The S self-interstitial (S_i) in CoSb3S6 in Cm, no. 8 was studied in ML-HSE06 (remark: further charges may be stable), where its (0/+) level relative to the valence band maximum equals 0.5 eV.
Within ML-HSE06, substitutional La on the Sr site (LaSr) in TaRhSr4O8 in Cmmm, no. 65 (remark: further charges may be stable) is found to have a (0/+) level relative to the valence band maximum of 3.0 eV.